Estimates, from a fitted model

Columns: ML-estimated band gap [eV]; ML-estimated Young modulus [GPa]; ML-estimated melting point [K]; ML-estimated average atomic volume [Å³]; ML-estimated formation enthalpy [eV per atom]
Ag3BiSe3 | 1.16, 25, 825, 24, -0.20
Cu₀.₅₅Ga₀.₇₄Ge₀.₂₆O₂ | 2.75, 170, 1561, 10.8, -1.77
RbSnS₃ | 2.28, 27, 892, 28, -0.86
Sn₀.₁₄TePb₀.₈₆ | 0.17, 62, 1140, 33, -0.36
Cs₂Ge₃(SbS₅)₂ | 2.52, 29, 876, 28, -0.66
BaTi0.29Zr0.71O3 | 3.57, 250, 2485, 14.1, -3.60
FeK₀.₉₅Na₀.₀₅O₂ | 2.81, 65, 1456, 15.7, -1.80
Na₂ZrTe₃ | 1.20, 35, 1182, 30, -1.10
La₂VFeS₃O₃ (No. 62) | 0.50, 110, 1664, 16.5, -2.41
Zn₀.₂Cd₁.₈Sn₂As₃P | 0.54, 67, 962, 27, -0.17
CsV₀.₉₉As₀.₀₁O₃ | 2.93, 32, 967, 19.2, -2.44
Al₀.₇₇In₀.₂₃As₀.₆₄Sb₀.₃₆ | 1.62, 80, 1315, 26, -0.41
Nd₀.₀₅Pr₀.₉₅B₂ClO₄ | 6.13, 100, 1458, 13.2, -2.99
CuBr0.94Cl0.06 | 2.99, 30, 747, 23, -0.54
SrCa2N2 | 2.37, 90, 1559, 19.0, -0.89
PbS₀.₁O₀.₉ | 1.93, 40, 1040, 21, -1.11
B1.8N0.2O3 | 4.66, 80, 863, 10.7, -2.40
NaTi₀.₉Sn₀.₁Si₂O₆ | 2.14, 160, 1566, 11.2, -3.01
RbZrAgSe3 | 1.16, 45, 1232, 27, -1.22
SrTbCl₃ (No. 167) | 1.36, 38, 1068, 28, -2.32
SrNdZnP₃O₇ | 4.62, 100, 1405, 14.4, -2.74
GaSe₀.₀₈Te₀.₉₂ | 1.59, 40, 1069, 29, -0.56
YZn₃As₃ | 0.58, 100, 1433, 21, -0.65
Mn₀.₂Fe₀.₈HO₂ | 1.85, 160, 1178, 8.6, -1.51